# A fitted model's guesses

amorphous Al42Ba34B24 oxynitride with 50% N | ML-r2SCAN+rVV10 (remark: a learned potential made the glass) | Young's modulus E 66 GPa
junction between InxGa1−xAs (x = 0.625) and ZnxMg1−xSe (x = 0.25), strained to GaAs (110) | ML-HSE06 + SOC (remark: this method failed a lab check) | ΔEc (Zn0.25Mg0.75Se relative to In0.625Ga0.375As) 0.7 eV
Ca6TcO8 (Pm) | ML-r2SCAN+U (remark: without LO-TO splitting) | highest phonon wavenumber at q = 0 (without LO–TO splitting) 597 cm⁻¹
Ra3Gd4Al2Si3O18 (P-1), temperature: 300 | ML-r2SCAN | average lattice thermal conductivity κL at room temperature without isotope scattering (Boltzmann transport equation, r2SCAN) 1.8 W/(m K)
LuNbO4 (P2/c), Lu vacancy migration, ion charge: 3, path: the easiest | ML-HSE06 on a learned potential's paths | migration barrier 2.6 eV
MoW3SCl12 (C2/c) | ML-r2SCAN+U+rVV10 | CBM effective mass 11 m_0
Ag3NbTe2Se2 (Cmm2) | ML-r2SCAN+rVV10 | predicted bandgap 1.2 eV
TiNiSi (Pnma), (210) surface | ML-RPBE | *CO adsorption energy ΔE from RPBE -1.6 eV
Si2BSb (I-42d), (310) surface | ML-r2SCAN | vacuum work function 4.6 eV
TiRuO4 (P21/c) | ML-r2SCAN+U and HSE06 | static k value 73
YbMg2U2B2C3 (C2/m), (100) surface | ML-PBEsol | surface formation energy 1.2 J/m^2
Sc2FeGe2 (C2/m), (111) surface | ML-BEEF-vdW, on RPBE's structures | ΔE_ads of H* (DFT, BEEF-vdW) -0.6 eV
ordered CdTe0.25Se0.75 (Pmm2) | ML-B3LYP (remark: without LO-TO splitting) | highest phonon wavenumber at q = 0 (without LO–TO splitting) 186 cm⁻¹
InSe(0001) [P63/mmc] with a NaH(100) overlayer | ML-r2SCAN+rVV10 (remark: this method failed a lab check) | ideal work of separation 0.2 J/m^2
CaPt2 (Fd-3m), (100) surface | ML-r2SCAN+rVV10 | vacuum work function 3.6 eV
Hg0.5Zn0.5S/Hg0.3125Zn0.6875Se on AlP(110) | ML-HSE06 + SOC (remark: this method failed a lab check) | ΔEv (Hg0.5Zn0.5S relative to Hg0.3125Zn0.6875Se) -0.6 eV
FeP4 (P21/c), C on P's site | ML-r2SCAN with HSE06 band edges (remark: further charges may be stable) | E(0/-) - E_VBM 0.8 eV
La6MgZnNiAu (P3m1) | ML-r2SCAN | predicted bandgap 0.0 eV
KInPaCl6 (P-31c), (10-12) surface | ML-r2SCAN+rVV10 | surface formation energy 0.2 J/m^2
VNi2 contact on InAlP2(001) | ML-r2SCAN | interface energy E_int 0.3 J/m^2
GdY2N3 (P-3m1), (10-10) surface, from the bulk band edges | ML-HSE06 | ionization potential (IP) 3.7 eV
CsSmTe2 (R-3m) | ML-HSE06 (remark: 4f levels left out) | predicted bandgap 1.9 eV
Li2GaCrF8 (Cmmm) | ML-r2SCAN+U | CBM effective mass 6 m_0
Na2Li14Pb3O14 (Immm) | ML-r2SCAN | effective mass (holes) 3.1 m_0